Surrogate-model predictions

Pnnm PtO2(110) on Pa-3 MgSe2(110) by estimated r2SCAN+rVV10 => work of separation 2.41 J/m²